Values estimated by a neural network for real and hypothetical materials (not calculations)

compound & method & valence-band edge of BAs above that of TaBO$_4$ [eV] \\
\hline
BAs(110)/TaBO$_4$(100) heterojunction & ML-r²SCAN+rVV10 with HSE06 band edges & 3.9 \\